| Crystal | Symmetry | Functional | Birefringence at 589 nm |
|---|---|---|---|
| C₆F₁₄Y₄O₈S₂ | Cc | ML-r2SCAN+rVV10 shifted to the HSE06 gap | 0.12 |
| N₂H₆Bi₂ | P3₁ | ML-r2SCAN+rVV10 shifted to the HSE06 gap | 0.7 |
| Co₂Bi₃O₈ | Pmn2₁ | ML-r2SCAN+U shifted to the HSE06 gap | 0.6 |
| SnYO(PO₄) | C2/c | ML-r2SCAN+U shifted to the HSE06 gap | 0.13 |